an ML model of a dielectric-dependent hybrid with spin–orbit coupling gives β-Al0.75In0.25GaO3/β-AlGaO3 on β-Al0.5In0.25Ga1.25O3(010) (remark: this method failed a lab check) a hole barrier from the first layer into the second of 0.02 eV.
ML-r²SCAN predicts that Na3PaO4 [Cmmm] has an electron effective mass of 14.3 electron masses.
ML-r²SCAN gives Zr3Ti2C5 [R-3m] (remark: without LO-TO splitting) a highest zone-center phonon of 687 cm⁻¹.
ML-HSE predicts that Al on Ge's site in Ge3Si13 [P1] (remark: further charges may be stable) has a transition level above valence band (0/-1) of 0.03 eV.